Machine-learning estimates, not calculations

ML-estimated r2SCAN+rVV10 run on TmTl(110) on CoSn2(110) finished: work of separation = 1.93 J/m^2
ML-estimated r2SCAN+rVV10 run on NaMgF3(101) on Ba3GeO(010) finished: work of separation = 0.88 J/m^2